Estimated by a model fitted to DFT

formula & method & remark & result \\
\hline
gallium (010)/iridium oxide (100) (rutile type) interface & ML-estimated r2SCAN+rVV10 & this method has passed no lab check, and failed one on pairs that react & interfacial cleavage energy 3.3 J m-2 \\
Im-3m Mo(111) on Pnma TlF3(101) & ML-estimated r2SCAN+rVV10 & this method failed a lab check: work of separation & work of separation (WoS) 4.6 J m-2 \\
neodymium disulfide (010) [P2$_{1}$/c] with a copper niobium selenide (100) [P$\bar{4}$3m] overlayer & ML-estimated r2SCAN+rVV10 & - & work of separation (WoS) 1 J m-2 \\
calcium sulfate (100) [Cmcm] with a platinum(II) sulfide (100) [P4$_{2}$/mmc] overlayer & ML-estimated r2SCAN+rVV10 & - & work of separation (WoS) 0.4 J m-2 \\
bismuth (01$\bar{1}$2) [R$\bar{3}$m] with a Nb$_{2}$AlC (10$\bar{1}$0) [P6$_{3}$/mmc] overlayer & ML-estimated r2SCAN+rVV10 & - & work of separation (WoS) 1.6 J m-2 \\
neodymium aluminate (10$\bar{1}$4) [R$\bar{3}$c] with a CaZnF$_{4}$ (001) [I4$_{1}$/a] overlayer & ML-estimated r2SCAN+rVV10 & - & work of separation (WoS) 1.6 J m-2 \\
palladium (100) [Fm$\bar{3}$m] with a vanadium (110) [Im$\bar{3}$m] overlayer & ML-estimated r2SCAN+rVV10 & - & work of separation (WoS) 5.3 J m-2 \\
SmSI (0001) [R$\bar{3}$m] with an iridium oxide (101) [P4$_{2}$/mnm] overlayer & ML-estimated r2SCAN+rVV10 & this method failed a lab check: work of separation & work of separation (WoS) 0.4 J m-2 \\